Estimates for ideal, clean interfaces

1. Pm-3m ZrRh3(100) on I4/mcm Ba3TiS5(001): surrogate r2SCAN+rVV10 (remark: this method failed a lab check: work of separation) work per unit area to separate the interface into two free surfaces 1.54 J m-2
2. Im-3m K(100) on Pm-3n V3Si(100): surrogate r2SCAN+rVV10 work per unit area to separate the interface into two free surfaces 0.91 J m-2
3. C2/m CuAl(11-2) on I4_1/amd Sn(110): surrogate r2SCAN+rVV10 work per unit area to separate the interface into two free surfaces 2.04 J m-2
4. I4/mcm Zr2Si(001) on Pbam Ti9Se2(010): surrogate r2SCAN+rVV10 work per unit area to separate the interface into two free surfaces 3.13 J m-2
5. Cmcm AgCuS(100) on Fmmm Rb2P3(111): surrogate r2SCAN+rVV10 work per unit area to separate the interface into two free surfaces 0.58 J m-2
6. P4/nmm WO3(001) on Pm-3m CsCl(110): surrogate r2SCAN+rVV10 work per unit area to separate the interface into two free surfaces 0.21 J m-2
7. Cmcm HfSi2(001) on Pm-3m LaCd(100): surrogate r2SCAN+rVV10 work per unit area to separate the interface into two free surfaces 2.41 J m-2
8. R-3m RbTmO2(0001) on I4/mcm SrS2(112): surrogate r2SCAN+rVV10 work per unit area to separate the interface into two free surfaces 0.4 J m-2
9. P6/mmm MgB2(10-11) on P-43m Cu3TaS4(110): surrogate r2SCAN+rVV10 (remark: this method failed a lab check: work of separation) work per unit area to separate the interface into two free surfaces 1.18 J m-2
10. Be(0001) on O-terminated PtCoO2(0001): surrogate r2SCAN+rVV10 (remark: this method has passed no lab check, and failed one on pairs that react) reversible work per unit area to separate the interface into two free surfaces 3.94 J m-2
11. P4/mmm PdHg(101) on P-3m1 HfS2(0001): surrogate r2SCAN+rVV10 (remark: this method failed a lab check: work of separation) work per unit area to separate the interface into two free surfaces 0.64 J m-2
12. Pm-3m LaSn3(111) on Fm-3m Ag(111): surrogate r2SCAN+rVV10 work per unit area to separate the interface into two free surfaces 1.63 J m-2
13. CuAu(101) on TiO2(001) (brookite structure): surrogate r2SCAN+rVV10 (remark: this method failed a lab check: a work of adhesion's change between two substrates) reversible work per unit area to separate the interface into two free surfaces 0.81 J m-2
14. Cmcm Hf3AlN(010) on I4/mmm TiH2(101): surrogate r2SCAN+rVV10 work per unit area to separate the interface into two free surfaces 2.73 J m-2
15. P6_3/mmc K3As(0001) on I-42d SiO2(101): surrogate r2SCAN+rVV10 work per unit area to separate the interface into two free surfaces 1.39 J m-2
16. Os(0001) on NiGe(210) (MnP structure): surrogate r2SCAN+rVV10 (remark: this method has passed no lab check, and failed one on pairs that react) reversible work per unit area to separate the interface into two free surfaces 3.37 J m-2